compound  space group  method  remark  result
Sb (0001)–B-ended ZrB2 (0001) interface  -  ML-r2SCAN+rVV10  this method failed a lab check  contact angle (CA) 0 deg
BaTa2O2F8  No. 2  ML-r2SCAN+rVV10 and r2SCAN  -  mean longitudinal optical phonon energy 46.8 meV
Ba3WO6 (tribarium tungstate)  No. 87  ML-r2SCAN+U  -  shear sound velocity 2.10 km/s
CuInSc2  No. 63  ML-r²SCAN  -  ρλ 19.4 ×10⁻¹⁶ Ω m²
Lu4SbTe3  No. 139  ML-r²SCAN  -  ρλ product along the best axis 14.6 ×10⁻¹⁶ Ω m²
Y2AuZn5  No. 63  ML-r²SCAN  -  elastic modulus 84 GPa
Sr2Ga2Ge  C2/m  ML-r²SCAN  -  ε″ (interband, 1.25 eV) 15.7
CuGaSeS  No. 24  ML-DD-r2SCANH with spin-orbit coupling  -  difference between the lowest direct and fundamental band gaps (E_dir − E_g) in DD-r2SCANH 0.000 eV